Properties predicted by machine learning (not calculations).

CaB2S4 in #148 by ML-r²SCAN+rVV10 shifted to the HSE06 gap => n⊥c (λ = 589 nm) 2.39
Ba2PtSi in #11 by ML-r2SCAN meta-GGA => smallest principal value of unscreened ħω_p 1.02 eV
CsSnO3 in R-3 by ML-r²SCAN shifted to the HSE06 gap => α at 589 nm (direct transitions only) 0.0 per μm
Sc2Fe5SnSi2 in #127 by ML-r2SCAN meta-GGA => avg. Im ε_inter for λ from 800 to 2500 nm 33.6
Ba2FePd3Sb4 in P-4m2 by ML-r2SCAN meta-GGA => bare Drude plasma energy 3.02 eV
CaCoAgNi in #129 by ML-r2SCAN meta-GGA => R(650 nm) 60.6 %
Ba3O2Te in Pmmn by ML-r²SCAN+rVV10 => stiffness coefficient c12 30 GPa
Zr2Ir3Sn2 in #160 by ML-r2SCAN meta-GGA => E_coh with spin-orbit coupling 5.97 eV per atom